Ni8Zn2N3 (No. 201), (2 1 0) surface / ML-r²SCAN / vacuum work function: 4.81 eV